To the reader: each result here is what a machine-learned model estimates the named functional would give, not a calculation or measurement. Some random noise has been added.

As for La substituting for Ge paired with Ga occupying one Si site at nearest-neighbour distance in SiGe (F-43m), the neutral-pair binding energy with estimated HSE06 comes out at 0.95 eV.
The minimum segregation energy (interface minus semiconductor interior, at the most favourable site) for the Cr interstitial sitting between the NbN film and the Si(001) surface (remark: an idealized interface), according to estimated r2SCAN, is about -1.9 eV.
Density functional theory with estimated HSE06 puts the defect-pair binding energy (all species neutral, positive for attraction) for P on a host lattice site in the first coordination shell of an extra Pt atom between lattice sites in germanium at 0.9 eV.
The pairing energy (isolated neutral defects minus neutral pair, positive if bound) obtained with estimated HSE06 for the nearest-neighbour pair of interstitial C and the Li interstitial in Cu2O (Pn-3m) is about 1.8 eV.
Based on estimated r2SCAN, the work of separation after relaxation for the Al3Sc(111)-on-TiSi2(001) (C49 structure) interface carrying 3/4 ML of B (remark: not checked against measurements) is estimated at 2.28 J/m².
Within estimated r2SCAN, the interface segregation energy for a single Sc interstitial at the interface that Si(111) forms with BeAu (remark: an idealized interface) comes to -1.3 eV.
For the segregation energy for an interface between Er3Si5 and Si(110) containing Zn at an interstitial site (remark: an idealized interface), the estimated r2SCAN value is -2.76 eV.
Checked the estimated HSE06 interstitial trapping energy for an extra Ta atom between lattice sites added to the dopant-decorated vacancy Sb4V in Ge (Fd-3m) (remark: all defects neutral) and got about 1.87 eV.
